Formula & Symmetry & Theory & Elastic modulus c33 [GPa] \\
\hline
potassium holmium vanadium oxide (K2HoV5O15) & Cc & ML-r2SCAN meta-GGA & 65 \\
MnFe5MoAsP & C2/m & ML-r2SCAN meta-GGA & 240 \\
Ru2IrCu intermetallic & Cmmm & ML-r2SCAN meta-GGA & 510 \\
Ti2MnW2 intermetallic & P63/mmc & ML-r2SCAN meta-GGA & 275 \\
MgZr2Sc intermetallic & P4mm & ML-r2SCAN meta-GGA & 81 \\
CaNb3Al4 intermetallic & Fmmm & ML-r2SCAN meta-GGA & 180 \\
RaSr2(AsO4)2 & Pbcm & ML-r2SCAN meta-GGA & 131 \\
Zr2Ru3In & P4/mmm & ML-r2SCAN meta-GGA & 324 \\
chromium oxide (CrO3) & Pmma & ML-r2SCAN meta-GGA & 48 \\
C12H14Br2P4N2Pb & P21/c & ML-r²SCAN+rVV10 & 18 \\
MgTa2Zr3N6 & C2/m & ML-r2SCAN meta-GGA & 464 \\
Zn4Mg3Ga intermetallic & P4/mmm & ML-r2SCAN meta-GGA & 72 \\
PtCu4 intermetallic & R-3m & ML-r2SCAN meta-GGA & 320 \\
Ag2SrGeF8 & P-1 & ML-r2SCAN meta-GGA & 72 \\
SrYAu2 intermetallic & Amm2 & ML-r2SCAN meta-GGA & 95 \\
lithium manganese rhodium oxide (Li2MnRh3O8) & R-3m & ML-r²SCAN+U & 207 \\
NiRuPtGa intermetallic & Pmmm & ML-r2SCAN meta-GGA & 320 \\
Sr2CrPaS6 & P21/c & ML-r²SCAN+U and HSE06 & 117 \\
manganese ruthenium selenide (MnRuSe2) & Pmm2 & ML-r²SCAN+rVV10 & 36 \\
In3Ag5 & R-3m & ML-r2SCAN meta-GGA & 118 \\
Sc6Rh5Pt intermetallic & Cmmm & ML-r2SCAN meta-GGA & 195 \\
SrY6In4 intermetallic & P-6m2 & ML-r2SCAN meta-GGA & 87 \\
NaBaN & P-62m & ML-r²SCAN+rVV10 & 76 \\
Ge6Ir4PtRh & P-4m2 & ML-r2SCAN meta-GGA & 315 \\